# Surrogate-model predictions for real and hypothetical materials

ML-r2SCAN+rVV10 shifted to the HSE06 gap run on Br12CsFe3Mg2 (space group P21/c, No. 14) finished: Abbe coefficient = 10.6
ML-r2SCAN+rVV10 shifted to the HSE06 gap run on F2I2O6S2 (space group P212121, No. 19) finished: Abbe coefficient = 19.0